Rough figures, taken from calculations and perturbed at random.

Within the approximate r2SCAN+rVV10 with HSE06 band edges approximation, the conduction-band offset (WTe2 minus HfS2) for a bilayer with WTe2 on top of HfS2 (remark: unreliable, as it has next to no gap) takes the value 0.88 eV.
Here the conduction-band offset (PbO minus MoS2) for a bilayer with PbO on top of MoS2 is given by approximate r2SCAN+rVV10 with HSE06 band edges as 2.35 eV.
For SnSe on GaSe, the conduction-band offset (SnSe minus GaSe) at the approximate r2SCAN+rVV10 with HSE06 band edges level of theory is about 0.15 eV.
Method: approximate r2SCAN+rVV10 with HSE06 band edges; property: conduction-band offset (PtSTe minus GaSe); structure: a bilayer with PtSTe on top of GaSe; value: -0.44 eV.
With the approximate r2SCAN+rVV10 with HSE06 band edges functional, the conduction-band offset (SnS2 minus GeI2) for a bilayer with SnS2 on top of GeI2 works out to -1.7 eV.
Our approximate r2SCAN+rVV10 with HSE06 band edges estimate of the conduction-band offset (GaSe minus ZrNBr) for a bilayer with GaSe on top of ZrNBr is 0.8 eV.
With exchange and correlation described by approximate r2SCAN+rVV10 with HSE06 band edges, the conduction-band offset (Mo0.75W0.25Se2 minus MoSSe) for a bilayer with W0.25Mo0.75Se2 on top of MoSSe is about 0.2 eV.
In the approximate r2SCAN+rVV10 with HSE06 band edges description of a bilayer with SrFI on top of W0.5Mo0.5S2, the conduction-band offset (SrFI minus Mo0.5W0.5S2) is about 2.14 eV.
The approximate r2SCAN+rVV10 with HSE06 band edges data give the conduction-band offset (MoSTe minus MoTeSe) for a bilayer with MoSTe on top of MoTeSe as 0.49 eV.
In approximate r2SCAN+rVV10 with HSE06 band edges, the conduction-band offset (CaI2 minus BiBrTe) associated with CaI2 on BiBrTe is about 1.75 eV.
